crystal; space group; method; static k value
SrScAgSe3; Cmcm; ML-r2SCAN and r2SCAN+rVV10; 22
BaNa3In5SiSe6S6; Cc; ML-r²SCAN; 11
Sb3O4Br; P2/c; ML-r²SCAN; 31
ordered ZnTe0.25Se0.75; Pm; ML-r2SCAN and r2SCAN+rVV10; 10
Na2MnSnO4; Pc; ML-r2SCAN, with HSE06's ε∞; 6.2
BaCa2O3; P-3m1; ML-PBE0; 23
YBiO3; R3m; ML-r2SCAN and r2SCAN+rVV10; 13
AlNb3O6; P6322; ML-r2SCANh; 13